Estimated by a model fitted to DFT

| Crystal | Method | Remark | Result |
|---|---|---|---|
| hexagonal NbN(101̄0) on a hexagonal PdTe(101̄0) substrate | ML-r²SCAN+rVV10 | - | work of separation per unit area 0.42 J/m2 |
| P-3m1 TiTe2(0001) on Pm-3m LuPd(110) | ML-r²SCAN+rVV10 | - | work of separation per unit area 1.69 J/m2 |
| hexagonal Hf(101̄1) on a fcc Rh(111) substrate | ML-r²SCAN+rVV10 | - | work of separation per unit area 5.58 J/m2 |
| Ba(110) on a W-terminated CuAl2-structured W₂B(001) substrate | ML-r²SCAN+rVV10 | this method has passed no lab check, and failed one on pairs that react | interface separation energy 2.1 J/m2 |
| I4/mmm La2O2Te(101) on I4122 CdAs2(100) | ML-r²SCAN+rVV10 | - | work of separation per unit area 0.59 J/m2 |
| Cmce CoGe2(111) on Pmmn CuTe(001) | ML-r²SCAN+rVV10 | - | work of separation per unit area 0.47 J/m2 |
| Hf(0001) on a TiO₂(001) (anatase type) substrate | ML-r²SCAN+rVV10 | this method failed a lab check: a work of adhesion's change between two substrates | interface separation energy 2.75 J/m2 |
| Pmmn RuB2(110) on I4mm BaSrTi2O6(100) [perovskite (110)] | ML-r²SCAN+rVV10 | this method failed a lab check: work of separation | work of separation per unit area 1.94 J/m2 |